compound & functional & remark & formation energy [eV/atom] \\
\hline
amorphous Si80Ti13Mg7 oxynitride with 33% N & ML-r²SCAN & a learned potential made the glass & -2.24 \\
amorphous S82Sr18 oxide & ML-r²SCAN & a learned potential made the glass & -2.22 \\
a-Ge–As–Se (6 at.% Ge, 36 at.% As and 58 at.% Se) & ML-r2SCAN+D3 & a learned potential made the glass & -0.05 \\
amorphous Al97Th3 oxynitride with 20% N & ML-r²SCAN & a learned potential made the glass & -2.69 \\
amorphous Ta48Al29Sb23 oxide & ML-r²SCAN & a learned potential made the glass & -2.74 \\
amorphous Si42S19Te39 & ML-r2SCAN+D3 & a learned potential made the glass & -0.13 \\
a-As–Te (46 at.% As and 54 at.% Te) & ML-r2SCAN+D3 & a learned potential made the glass & 0.12 \\
amorphous Sb80Al16La4 oxynitride with 35% N & ML-r²SCAN & a learned potential made the glass & -1.38 \\
a-Si-La-O-N (cation ratio Si:La = 82:18, N/(N+O) = 0.18) & ML-r²SCAN & a learned potential made the glass & -2.67 \\
amorphous As24Si13Se33Te30 & ML-r2SCAN+D3 & a learned potential made the glass & -0.07 \\
amorphous As44Ge15Se41 & ML-r2SCAN+D3 & a learned potential made the glass & -0.02 \\
a-AlTaSiOx (Al:Ta:Si = 42:30:28) & ML-r²SCAN & a learned potential made the glass & -2.99 \\
amorphous Ta44Al39Si17 oxide & ML-r²SCAN & a learned potential made the glass & -2.99 \\
a-Ta-Si-Ti-O-N (cation ratio Ta:Si:Ti = 60:32:8, N/(N+O) = 0.37) & ML-r²SCAN & a learned potential made the glass & -2.15 \\
a-Ge–As–Sb–Te (25 at.% Ge, 11 at.% As, 16 at.% Sb and 48 at.% Te) & ML-r2SCAN+D3 & a learned potential made the glass & 0.05 \\
a-Si–As–Te–S (7 at.% Si, 38 at.% As, 43 at.% Te and 12 at.% S) & ML-r2SCAN+D3 & a learned potential made the glass & 0.02 \\
amorphous S87Sc13 oxide & ML-r²SCAN & a learned potential made the glass & -2.21 \\
a-Ge–Te–S (27 at.% Ge, 63 at.% Te and 10 at.% S) & ML-r2SCAN+D3 & a learned potential made the glass & 0.02 \\
amorphous As74Al16La10 oxide & ML-r²SCAN & a learned potential made the glass & -2.23 \\
a-MgAlSiOx (Mg:Al:Si = 53:27:20) & ML-r²SCAN & a learned potential made the glass & -2.96 \\
amorphous As14Ge7Si7Te72 & ML-r2SCAN+D3 & a learned potential made the glass & 0.08 \\
amorphous silicon titanium oxide (Si₀.₈₃Ti₀.₁₇O₂) & ML-r²SCAN & a learned potential made the glass & -2.94 \\
a-Ge–As–Te–Se (31 at.% Ge, 8 at.% As, 33 at.% Te and 28 at.% Se) & ML-r2SCAN+D3 & a learned potential made the glass & -0.02 \\
amorphous silicon tantalum aluminum oxide (Ta/(Si+Ta+Al) = 0.08, Al/(Si+Ta+Al) = 0.08) & ML-r²SCAN & a learned potential made the glass & -2.93 \\